Estimates, from a fitted model

Properties of Ba0.92Ni4Sb3.4Sn8.6
ML-estimated shear sound velocity: 2.66 km/s